intermetallic ZnMnSn [F-43m] by ML-r2SCAN => energy by which FM order is favored over the best competing order -59 meV per magnetic atom
Ca₄In₂Ni₈Ir₃Rh₃ [I4/mmm] by ML-r2SCAN => wavelength of the dip in R(λ) 512 nm
La₂NiMnO₆ (lanthanum nickel manganese oxide) [Cm] by ML-r2SCAN+U => energy separation to the next conduction band of the same spin 1.3 eV
Ag2HgSnTeS3 [Cm] by ML-r2SCAN => RI 3.1